Estimated by a model fitted to DFT

Compound; System; Method; Binding energy (positive if they attract) (Br_Ge(0) + Na_i(+1) → Br_Ge–Na_i(+1)) [eV]
germanium; Na interstitial in the first coordination shell of the Br-on-Ge substitution; ML-predicted HSE06; 0.53